At the ML-r²SCAN level, RhAg2Ni6Zn [No. 187] shows a largest atomic moment of 0.8 μB.
At the ML-r²SCAN+U level, CuCa2As3O12 [No. 2] (T = 300 K) shows a frequency below which heat is carried (50%) of 57 cm-1.